Machine-learning estimates for real and hypothetical materials:

Compound; Method; Remark; Result
a-Sr-Si-Al-O-N (cation ratio Sr:Si:Al = 41:38:21, N/(N+O) = 0.27); ML-HSE; a learned potential made the glass; predicted gap with tail states 3.85 eV
amorphous silicon germanium oxide (Ge/(Si+Ge) = 0.47); ML-HSE; a learned potential made the glass; predicted gap with tail states 5.58 eV
a-As–Te–Se (27 at.% As, 53 at.% Te and 20 at.% Se); ML-r2SCAN+D3; a learned potential made the glass; predicted gap without tail states 1.07 eV
a-As–S (42 at.% As and 58 at.% S); ML-r2SCAN+D3; a learned potential made the glass; predicted gap without tail states 2.08 eV
amorphous Ge28As11Te32Se29; ML-HSE; a learned potential made the glass; predicted gap without tail states 1.59 eV
a-Si-Ti-Sc-O-N (cation ratio Si:Ti:Sc = 52:29:19, N/(N+O) = 0.22); ML-r²SCAN; a learned potential made the glass; predicted gap with tail states 2.31 eV
amorphous Ta41Al22Si20Y17 oxide; ML-HSE; a learned potential made the glass; predicted gap with tail states 5.03 eV
a-Ge–S (31 at.% Ge and 69 at.% S); ML-HSE; a learned potential made the glass; predicted gap without tail states 3.09 eV
a-Al-Si-O-N (cation ratio Al:Si = 63:37, N/(N+O) = 0.26); ML-HSE; a learned potential made the glass; predicted gap with tail states 4.38 eV
a-Si-Ta-Al-O-N (cation ratio Si:Ta:Al = 63:26:11, N/(N+O) = 0.19); ML-HSE; a learned potential made the glass; predicted gap with tail states 3.71 eV
a-YSiTaLaOx (Y:Si:Ta:La = 32:28:24:16); ML-r²SCAN; a learned potential made the glass; predicted gap with tail states 4.15 eV
a-Ga–Si (42 at.% Ga and 58 at.% Si); ML-r2SCAN+D3; a learned potential made the glass; predicted gap without tail states 1.79 eV
a-Si-Al-La-O-N (cation ratio Si:Al:La = 52:45:3, N/(N+O) = 0.16); ML-r²SCAN; a learned potential made the glass; predicted gap with tail states 3.57 eV
a-Si-Al-O-N (cation ratio Si:Al = 74:26, N/(N+O) = 0.23); ML-HSE; a learned potential made the glass; predicted gap with tail states 4.90 eV
a-TiYTaOx (Ti:Y:Ta = 40:36:24); ML-r²SCAN; a learned potential made the glass; predicted gap with tail states 3.30 eV
a-SiAlYOx (Si:Al:Y = 58:31:11); ML-HSE; a learned potential made the glass; predicted gap with tail states 5.80 eV
amorphous Ge52Ga12S26Se10; ML-r2SCAN+D3; a learned potential made the glass; predicted gap without tail states 1.43 eV
amorphous aluminum magnesium oxide (Mg/(Al+Mg) = 0.1); ML-r²SCAN; a learned potential made the glass; predicted gap with tail states 4.00 eV
a-Ge–Si–Sb–Se–S (33 at.% Ge, 6 at.% Si, 11 at.% Sb, 13 at.% Se and 37 at.% S); ML-r2SCAN+D3; a learned potential made the glass; predicted gap without tail states 1.58 eV
a-Ge–Si–Sb–Se (32 at.% Ge, 14 at.% Si, 11 at.% Sb and 43 at.% Se); ML-r2SCAN+D3; a learned potential made the glass; predicted gap without tail states 1.37 eV
a-Si-Al-O-N (cation ratio Si:Al = 95:5, N/(N+O) = 0.1); ML-r²SCAN; a learned potential made the glass; predicted gap with tail states 4.35 eV
amorphous Si84Sc16 oxynitride with 23% N; ML-r²SCAN; a learned potential made the glass; predicted gap with tail states 3.37 eV
a-Ge–Si–Se–S (13 at.% Ge, 11 at.% Si, 19 at.% Se and 57 at.% S); ML-HSE; a learned potential made the glass; predicted gap without tail states 3.00 eV
a-TaAlLaOx (Ta:Al:La = 58:38:4); ML-HSE; a learned potential made the glass; predicted gap with tail states 4.85 eV
a-Si-Ti-O-N (cation ratio Si:Ti = 79:21, N/(N+O) = 0.09); ML-r²SCAN; a learned potential made the glass; predicted gap with tail states 2.58 eV
amorphous Ge31Si31Se27S11; ML-r2SCAN+D3; a learned potential made the glass; predicted gap without tail states 1.50 eV
a-Ge–Se (12 at.% Ge and 88 at.% Se); ML-r2SCAN+D3; a learned potential made the glass; predicted gap without tail states 1.71 eV
a-Ge–P–Te–S (58 at.% Ge, 15 at.% P, 19 at.% Te and 8 at.% S); ML-r2SCAN+D3; a learned potential made the glass; predicted gap without tail states 1.11 eV
a-LaSiAlOx (La:Si:Al = 49:35:16); ML-HSE; a learned potential made the glass; predicted gap with tail states 5.59 eV
a-Ga–Si–Te–Se (7 at.% Ga, 10 at.% Si, 13 at.% Te and 70 at.% Se); ML-HSE; a learned potential made the glass; predicted gap without tail states 1.88 eV
a-AlSiYOx (Al:Si:Y = 57:22:21); ML-r²SCAN; a learned potential made the glass; predicted gap with tail states 4.42 eV
a-SiAlLaOx (Si:Al:La = 65:29:6); ML-HSE; a learned potential made the glass; predicted gap with tail states 5.72 eV